Machine-learning estimates for materials that may not exist.

Q: What does ML-r2SCAN with HSE06's shift give for amorphous Ge5In59Te36 (remark: a learned potential made the glass; this method failed a lab check)?
A: The predicted optical gap E$_{opt}$ from Tauc extrapolation is 0.3 eV.

Q: What does ML-r2SCAN with HSE06's shift give for a-Ga$_{31}$Ta$_{10}$Se$_{59}$ (at.%) (remark: a learned potential made the glass; this method failed a lab check)?
A: The predicted optical gap E$_{opt}$ from Tauc extrapolation is 1.8 eV.